# Machine-learning estimates for known or invented materials (not first-principles results)

Calculations on In0.875Al0.125As/In0.75Ga0.25As on InAs(001) with ML-HSE06+SOC (remark: this method failed a lab check) yield a conduction band offset (In0.75Ga0.25As relative to In0.875Al0.125As) of -0.15 eV.
With ML-HSE06+SOC, we obtain for Ge0.875Sn0.125/AlAs on Ge(001) (remark: this method failed a lab check) a conduction band offset (AlAs relative to Ge0.875Sn0.125) of 0.04 eV.
Calculations on In0.8125Ga0.1875As0.1875P0.8125/In0.5Ga0.5As on GaSb(001) with ML-HSE06+SOC (remark: this method failed a lab check) yield a conduction band offset (In0.5Ga0.5As relative to In0.8125Ga0.1875As0.1875P0.8125) of -0.28 eV.
With ML-HSE06+SOC, we obtain for the In0.25Al0.1875Ga0.5625As/InAs heterojunction (substrate: GaSb(001)) (remark: this method failed a lab check) a conduction band offset (InAs relative to In0.25Al0.1875Ga0.5625As) of -0.32 eV.
With ML-HSE06+SOC, we obtain for the In0.5625Al0.0625Ga0.375As/InAsP (P content 75%) heterojunction (substrate: InP(001)) (remark: this method failed a lab check) a conduction band offset (InAs0.25P0.75 relative to In0.5625Al0.0625Ga0.375As) of 0.16 eV.
Calculations on the AlAsSb (Sb content 43.75%)/Zn0.4375Cd0.3125Mg0.25S0.375Se0.625 heterojunction (substrate: Zn0.375Cd0.625Se(001)) with ML-HSE06+SOC (remark: this method failed a lab check) yield a conduction band offset (Zn0.4375Cd0.3125Mg0.25S0.375Se0.625 relative to AlAs0.5625Sb0.4375) of -0.54 eV.
Calculations on the CdSe/InAsP (P content 50%) heterojunction (substrate: GaSb(001)) with ML-HSE06+SOC (remark: this method failed a lab check) yield a conduction band offset (InAs0.5P0.5 relative to CdSe) of -0.07 eV.
With ML-HSE06+SOC, we obtain for the AlGaAs (Al content 68.75%)/InGaSb (In content 18.75%) heterojunction (substrate: InAs(001)) (remark: this method failed a lab check) a conduction band offset (In0.1875Ga0.8125Sb relative to Al0.6875Ga0.3125As) of 0.11 eV.